Surrogate-model predictions

Q: What does estimated r2SCAN+rVV10 give for delafossite PtCoO2(01-12) with an orthorhombic Cu2SnTe3(101) overlayer?
A: The work of interfacial separation is 1.13 J m⁻².

Q: What does estimated r2SCAN+rVV10 give for cubic TaIr3(111) with a hexagonal WC(10-10) overlayer?
A: The work of interfacial separation is 5.01 J m⁻².

Task: estimate the estimated r2SCAN+rVV10 result for Hf(0001) on OsB2(210) (ruthenium diboride structure) (remark: this method has passed no lab check, and failed one on pairs that react).
Answer: work of separation (WoS) 5.01 J m⁻²

Q: What does estimated r2SCAN+rVV10 give for Cr(110) on ZrN(001) (rock salt structure) (remark: this method has passed no lab check, and failed one on pairs that react)?
A: The work of separation (WoS) is 2.63 J m⁻².

Q: What does estimated r2SCAN+rVV10 give for perovskite GdScO3(110) with a cubic SrPd2(111) overlayer (remark: this method failed a lab check: work of separation)?
A: The work of interfacial separation is 1.64 J m⁻².

Q: What does estimated r2SCAN+rVV10 give for orthorhombic In4Se3(010) with a tetragonal AgLaOS(001) overlayer?
A: The work of interfacial separation is 0.66 J m⁻².

Task: estimate the estimated r2SCAN+rVV10 result for monoclinic MgWO4(110) with a rhombohedral BaGeF6(01-12) overlayer.
Answer: work of interfacial separation 1.03 J m⁻²

Q: What does estimated r2SCAN+rVV10 give for cubic HfO2(111) with an orthorhombic SrSi6N8(010) overlayer?
A: The work of interfacial separation is 2.45 J m⁻².

Q: What does estimated r2SCAN+rVV10 give for tetragonal Ti5Si4(100) with an orthorhombic W2C(101) overlayer?
A: The work of interfacial separation is 4.87 J m⁻².

Task: estimate the estimated r2SCAN+rVV10 result for half-Heusler NdPdBi(110) with a tetragonal AgLaOS(102) overlayer.
Answer: work of interfacial separation 1.41 J m⁻²

Q: What does estimated r2SCAN+rVV10 give for the Ca-terminated orthorhombic perovskite-structured CaTiO3(010)–Sn(100) interface (remark: this method failed a lab check: a work of adhesion's change between two substrates)?
A: The work of separation (WoS) is 0.53 J m⁻².

Task: estimate the estimated r2SCAN+rVV10 result for rhombohedral Sb2TeSe2(0001) with a rhombohedral RbSmS2(0001) overlayer.
Answer: work of interfacial separation 0.27 J m⁻²

Task: estimate the estimated r2SCAN+rVV10 result for P4/mmm NbRu(110) on P4/nmm BaHCl(001) (remark: this method failed a lab check: work of separation).
Answer: work of interfacial separation 0.95 J m⁻²

Task: estimate the estimated r2SCAN+rVV10 result for rhombohedral La4Ti3O12(01-12) with a CsCl-type ThTe(111) overlayer (remark: this method failed a lab check: work of separation).
Answer: work of interfacial separation 2.78 J m⁻²

Q: What does estimated r2SCAN+rVV10 give for trigonal CaMg2As2(0001) with a hexagonal TlInS2(0001) overlayer?
A: The work of interfacial separation is 0.29 J m⁻².

Q: What does estimated r2SCAN+rVV10 give for R-3c AlF3(11-20) on I-42d CdSnAs2(110)?
A: The work of interfacial separation is 0.37 J m⁻².

Task: estimate the estimated r2SCAN+rVV10 result for the rock salt-structured NbN(110)–TiN(001) interface (remark: this method has passed no lab check, and failed one on pairs that react).
Answer: work of separation (WoS) 2.59 J m⁻²

Q: What does estimated r2SCAN+rVV10 give for orthorhombic LaRh(010) with a hexagonal MoN(10-10) overlayer?
A: The work of interfacial separation is 2.48 J m⁻².

Q: What does estimated r2SCAN+rVV10 give for cubic Ti2C(111) with an orthorhombic Mo2C(101) overlayer?
A: The work of interfacial separation is 4.88 J m⁻².

Task: estimate the estimated r2SCAN+rVV10 result for P6/mmm TiB2(0001) on Fd-3m ZrW2(111).
Answer: work of interfacial separation 7.64 J m⁻²

Q: What does estimated r2SCAN+rVV10 give for F-43m ZnTe(100) on Pnnm CaCl2(100)?
A: The work of interfacial separation is 0.3 J m⁻².

Task: estimate the estimated r2SCAN+rVV10 result for I4/mmm Mn2Au(110) on Pm-3m ScPt(110).
Answer: work of interfacial separation 2.53 J m⁻²

Q: What does estimated r2SCAN+rVV10 give for Fm-3m Au(111) on P-3m1 Ag2F(01-11)?
A: The work of interfacial separation is 1.67 J m⁻².

Task: estimate the estimated r2SCAN+rVV10 result for cubic Fe(110) with an orthorhombic HfTe5(010) overlayer.
Answer: work of interfacial separation 1.52 J m⁻²

Task: estimate the estimated r2SCAN+rVV10 result for cubic MgRh2O4(100) with a pyrite-type PtAs2(100) overlayer.
Answer: work of interfacial separation 2.18 J m⁻²

Task: estimate the estimated r2SCAN+rVV10 result for Cmcm ZrSi(010) on P-3m1 HfSe2(0001) (remark: this method failed a lab check: work of separation).
Answer: work of interfacial separation 0.35 J m⁻²

Q: What does estimated r2SCAN+rVV10 give for P21/c TaON(111) on P2/c InTaO4(11-1)?
A: The work of interfacial separation is 2.44 J m⁻².

Q: What does estimated r2SCAN+rVV10 give for orthorhombic FeP2(010) with a C15 YNi2(110) overlayer (remark: this method failed a lab check: work of separation)?
A: The work of interfacial separation is 3.46 J m⁻².

Q: What does estimated r2SCAN+rVV10 give for cubic BP(100) with a trigonal NiTe2(0001) overlayer (remark: this method failed a lab check: work of separation)?
A: The work of interfacial separation is 1.19 J m⁻².

Q: What does estimated r2SCAN+rVV10 give for hexagonal Zn(0001) with a cubic ScPt(110) overlayer?
A: The work of interfacial separation is 2.07 J m⁻².

Task: estimate the estimated r2SCAN+rVV10 result for tetragonal Ca2ZnN2(110) with an orthorhombic MgSiN2(100) overlayer.
Answer: work of interfacial separation 1.2 J m⁻²

Q: What does estimated r2SCAN+rVV10 give for β′-TaRu(101) with a cubic Ba3SnO(111) overlayer?
A: The work of interfacial separation is 2.19 J m⁻².